# Surrogate-model predictions for real and hypothetical materials

We ran ML-r2SCAN meta-GGA on an isolated Ge impurity in rhodium in Fm-3m, no. 225 and found that its heat of solution from its element is -0.8 eV.
When an isolated Ba impurity in α-chromium is calculated with ML-r2SCAN meta-GGA, the heat of solution from its element is 6.5 eV.
We ran ML-r2SCAN meta-GGA on a dilute Ta solute in Au in Fm-3m and found that its heat of solution from its element is 0.4 eV.
When an isolated Ru impurity in gallium in I41/amd, no. 141 is calculated with ML-r2SCAN meta-GGA, the heat of solution from its element is -0.5 eV.